# Output of a DFT surrogate for possibly hypothetical materials (not simulated directly)

crystal  space group  case  functional  remark  result
CoAl(110) on SiO2(101) (α-cristobalite structure)  -  -  ML-r2SCAN+rVV10  this method failed a lab check  work of separation 0.22 J/m^2
TeO₂(100) surface  P4/nmm, tetragonal  -  ML-DFT-r2SCAN  -  valence band maximum below the vacuum level 6.31 eV
Ir(110) (Fm3̄m)/B₂O₃(011̄1) (P3₁21) interface  -  -  ML-r2SCAN+rVV10 with HSE06 band edges  this method failed a lab check  Schottky barrier height for electrons 3.63 eV
HfGe₃O₈  P3̄m1, trigonal  substitutional Sr impurity at the Hf site, at the allowed chemical potentials that minimize its formation energy  ML-r2SCAN with HSE06 band edges  further charges may be stable  formation energy with the Fermi level at midgap 3.47 eV
LaBiO  C2/m, monoclinic  -  ML-DFT-HSE06  -  predicted energy band gap 0.00 eV
ordered CdSe₀.₇₅S₀.₂₅  P4̄3m, cubic  temperature: 300  ML-DFT-r2SCAN  -  lattice contribution to the thermal conductivity at 300 K (directional average, single isotope per element, r2SCAN + BTE) 6.9 W/m·K
BeZrO₃  R3m, rhombohedral  -  ML-DFT-r2SCAN  -  effective hole mass 1.74 mₑ
Al  P63/mmc  dilute Ni solute  ML-DFT-r2SCAN  -  enthalpy of dissolution of the solute from its elemental form -0.82 eV
amorphous silicon strontium lanthanum titanium oxide (Sr/(Si+Sr+La+Ti) = 0.21, La/(Si+Sr+La+Ti) = 0.13, Ti/(Si+Sr+La+Ti) = 0.08)  -  -  ML-DFT-HSE06  a learned potential made the glass  predicted electronic gap counting tail states 4.91 eV
In₃VO₆(111) surface  Ia3̄, cubic  from the bulk band edges  ML-DFT-r2SCAN  -  valence band maximum below the vacuum level 5.08 eV
amorphous tantalum aluminum silicon oxide (Al/(Ta+Al+Si) = 0.39, Si/(Ta+Al+Si) = 0.17)  -  -  ML-r2SCAN+rVV10  a learned potential made the glass  formation energy relative to the pure elements -3.05 eV/atom
Pd3Zn  Pm-3m  (221) surface  ML-DFT-r2SCAN  -  F adsorption energy (r2SCAN) 0.02 eV